Compound & Space group & System & Functional & Remark & Result \\
\hline
orthorhombic LaMg$_{2}$N$_{4}$Nb & Pmn2$_{1}$, No. 31 & Mo-on-Nb substitution, under the most favorable growth conditions for the defect & ML-r²SCAN with HSE06 band edges & further charges may be stable & formation energy (E$_{F}$ = E$_{g}$/2) -0.44 eV \\
tetragonal Cd$_{2}$MgSe$_{4}$Zn & I$\bar{4}$, No. 82 & Tb-on-Cd substitution & an ML model of the study of a defect (r²SCAN+rVV10, against HSE06's band edges, with one trapped carrier's self-interaction removed) & further charges may be stable & E$_{form}$ (mid-gap Fermi level, growth conditions favoring the defect) 0.64 eV \\
trigonal HoNaO$_{8}$P$_{2}$Rb$_{2}$ & P$\bar{3}$m1, No. 164 & Rb vacancy defect, under the most favorable growth conditions for the defect & ML-r²SCAN with HSE06 band edges & further charges may be stable & formation energy (E$_{F}$ = E$_{g}$/2) -0.70 eV \\
Hf2TiS6 & C2/m & Nb on Ti's site, in the growth that favours it most & ML-r²SCAN+rVV10 with HSE06 band edges & further charges may be stable & formation energy (E$_{F}$ = E$_{g}$/2) 0.13 eV \\
triclinic CaGeO$_{5}$Zr & P$\bar{1}$, No. 2 & F-on-O substitution, under the most favorable growth conditions for the defect & ML-r²SCAN with HSE06 band edges & further charges may be stable & formation energy (E$_{F}$ = E$_{g}$/2) 0.26 eV \\
tetragonal CuInSe$_{4}$Sn & I$\bar{4}$, No. 82 & interstitial Na & an ML model of the study of a defect (r²SCAN, against HSE06's band edges) & further charges may be stable & E$_{form}$ (mid-gap Fermi level, growth conditions favoring the defect) 0.56 eV \\
tetragonal AlBe$_{6}$CuMg$_{4}$Te$_{16}$Zn$_{4}$ & I$\bar{4}$, No. 82 & Co-on-Be substitution & an ML model of the study of a defect (r²SCAN, against HSE06's band edges, with one trapped carrier's self-interaction removed) & further charges may be stable & E$_{form}$ (mid-gap Fermi level, growth conditions favoring the defect) 0.39 eV \\
monoclinic Cs$_{2}$O$_{5}$Se$_{2}$ & Cm, No. 8 & Se vacancy defect, under the most favorable growth conditions for the defect & ML-r²SCAN with HSE06 band edges & further charges may be stable & formation energy (E$_{F}$ = E$_{g}$/2) 2.16 eV \\
orthorhombic SSn & Pnma, No. 62 & N-on-S substitution, under the most favorable growth conditions for the defect & ML-r²SCAN+rVV10 with HSE06 band edges & further charges may be stable & formation energy (E$_{F}$ = E$_{g}$/2) 2.00 eV \\
monoclinic Ca$_{4}$O$_{9}$Ta$_{2}$ & P2$_{1}$/c, No. 14 & Ta self-interstitial, under the most favorable growth conditions for the defect & ML-r²SCAN with HSE06 band edges & further charges may be stable & formation energy (E$_{F}$ = E$_{g}$/2) -0.70 eV \\
monoclinic Bi$_{2}$O$_{5}$Sr$_{2}$ & P2$_{1}$/m, No. 11 & Sb-on-Bi substitution, under the most favorable growth conditions for the defect & ML-r²SCAN with HSE06 band edges & further charges may be stable & formation energy (E$_{F}$ = E$_{g}$/2) 0.72 eV \\
rhombohedral Am$_{3}$GaO$_{6}$ & R$\bar{3}$, No. 148 & Ga self-interstitial, under the most favorable growth conditions for the defect & ML-r²SCAN with HSE06 band edges & further charges may be stable & formation energy (E$_{F}$ = E$_{g}$/2) 2.32 eV \\
Be2Si2AsP3 & C2 & interstitial H & an ML model of the study of a defect (r²SCAN, against HSE06's band edges) & further charges may be stable & E$_{form}$ (mid-gap Fermi level, growth conditions favoring the defect) 1.87 eV \\
monoclinic LaO$_{4}$Ta & P2/c, No. 13 & Cl-on-O substitution, under the most favorable growth conditions for the defect & ML-r²SCAN with HSE06 band edges & further charges may be stable & formation energy (E$_{F}$ = E$_{g}$/2) 0.90 eV \\
Ag2CdSnTeSe3 & Cm & Li on Cd's site, in the growth that favours it most & ML-r²SCAN+rVV10 with HSE06 band edges & further charges may be stable & formation energy (E$_{F}$ = E$_{g}$/2) 0.34 eV \\
triclinic K$_{2}$Mo$_{7}$S$_{16}$V & P1, No. 1 & S vacancy defect, under the most favorable growth conditions for the defect & ML-r²SCAN+rVV10 with HSE06 band edges & further charges may be stable & formation energy (E$_{F}$ = E$_{g}$/2) 1.71 eV \\
Zn2TeSe & P3m1 & Zn vacancy, in the growth that favours it most & ML-r²SCAN+rVV10 with HSE06 band edges & further charges may be stable & formation energy (E$_{F}$ = E$_{g}$/2) 0.76 eV \\
orthorhombic K$_{2}$PdTe$_{2}$ & Immm, No. 71 & interstitial H & an ML model of the study of a defect (r²SCAN+rVV10, against HSE06's band edges) & further charges may be stable & E$_{form}$ (mid-gap Fermi level, growth conditions favoring the defect) 1.73 eV \\
cubic C$_{3}$Sc$_{4}$ & I$\bar{4}$3d, No. 220 & Al-on-Sc substitution, under the most favorable growth conditions for the defect & ML-r²SCAN with HSE06 band edges & further charges may be stable & formation energy (E$_{F}$ = E$_{g}$/2) 0.94 eV \\
hexagonal O$_{19}$Ta$_{6}$Te$_{2}$ & P6$_{3}$/m, No. 176 & As-on-Te substitution, under the most favorable growth conditions for the defect & ML-r²SCAN+rVV10 with HSE06 band edges & further charges may be stable & formation energy (E$_{F}$ = E$_{g}$/2) 1.12 eV \\
tetragonal Al$_{2}$GeTe & I$\bar{4}$2d, No. 122 & Mg-on-Al substitution & an ML model of the study of a defect (r²SCAN+rVV10, against HSE06's band edges) & further charges may be stable & E$_{form}$ (mid-gap Fermi level, growth conditions favoring the defect) 1.05 eV \\
chalcopyrite AlLiTe$_{2}$ & - & Hf-on-Li substitution, under the most favorable growth conditions for the defect & ML-r²SCAN+rVV10 with HSE06 band edges & further charges may be stable & formation energy (E$_{F}$ = E$_{g}$/2) 2.17 eV \\
tetragonal CuGaTe$_{2}$ & I$\bar{4}$2d, No. 122 & Si-on-Te substitution & an ML model of the study of a defect (r²SCAN+rVV10, against HSE06's band edges) & further charges may be stable & E$_{form}$ (mid-gap Fermi level, growth conditions favoring the defect) 1.29 eV \\
hexagonal CdHIS & P6$_{3}$mc, No. 186 & H antisite on the S site, under the most favorable growth conditions for the defect & ML-r²SCAN+rVV10 with HSE06 band edges & further charges may be stable & formation energy (E$_{F}$ = E$_{g}$/2) 1.71 eV \\
orthorhombic GeNa$_{2}$PoS$_{4}$ & Pmn2$_{1}$, No. 31 & Dy-on-Po substitution, under the most favorable growth conditions for the defect & ML-r²SCAN with HSE06 band edges & further charges may be stable & formation energy (E$_{F}$ = E$_{g}$/2) 1.20 eV \\
ZnSiSb2 & I-42d & Zn on Sb's site, in the growth that favours it most & ML-r²SCAN+rVV10 with HSE06 band edges & further charges may be stable & formation energy (E$_{F}$ = E$_{g}$/2) 1.52 eV \\
HoZnPO & P4/nmm & interstitial H & an ML model of the study of a defect (r²SCAN, against HSE06's band edges) & further charges may be stable & E$_{form}$ (mid-gap Fermi level, growth conditions favoring the defect) 1.83 eV \\
orthorhombic Bi$_{2}$SSe$_{2}$ & Pnma, No. 62 & F-on-Se substitution, under the most favorable growth conditions for the defect & ML-r²SCAN+rVV10 with HSE06 band edges & further charges may be stable & formation energy (E$_{F}$ = E$_{g}$/2) 0.16 eV \\
orthorhombic B$_{4}$CaS$_{7}$ & Pmn2$_{1}$, No. 31 & N-on-S substitution, under the most favorable growth conditions for the defect & ML-r²SCAN with HSE06 band edges & further charges may be stable & formation energy (E$_{F}$ = E$_{g}$/2) 1.20 eV \\
orthorhombic Mn$_{2}$O$_{4}$Si & Pbca, No. 61 & Ga-on-Si substitution & an ML model of the study of a defect (r²SCAN, against HSE06's band edges, with one trapped carrier's self-interaction removed) & further charges may be stable & E$_{form}$ (mid-gap Fermi level, growth conditions favoring the defect) 0.27 eV \\
tetragonal O$_{2}$Pb & I4$_{1}$/amd, No. 141 & Tl-on-Pb substitution & an ML model of the study of a defect (r²SCAN, against HSE06's band edges, with one trapped carrier's self-interaction removed) & further charges may be stable & E$_{form}$ (mid-gap Fermi level, growth conditions favoring the defect) 1.53 eV \\
cubic GaInSb$_{2}$ & P4$_{3}$32, No. 212 & O-on-Sb substitution, under the most favorable growth conditions for the defect & ML-r²SCAN+rVV10 with HSE06 band edges & further charges may be stable & formation energy (E$_{F}$ = E$_{g}$/2) 2.37 eV \\